Estimates, from a fitted model

Columns: ML-estimated melting point [kelvins]; ML-estimated compression modulus [GPa]
K6ZrTa8O25: 1845 140
Be0.8Cu0.2Al2O4: 2029 220
AgAsS3: 655 21
CsSeCP: 622 13
HfSc2: 1782 67
Sr2Zn(BO3)2: 1434 90
Cs3PdCl5: 762 12
CuBi(AsSe3)2 (No. 163): 756 35
I2O7: 465 28
KPtF3: 1017 67
CeTa4Co3 (No. 140): 1730 170
Ti4H4Rh: 1417 150
Ti1.1Co1.9: 1517 190
Ti2Si: 2399 140
K2RbInCl6: 882 16
Mg2Mn2Ni2Sn3: 1169 80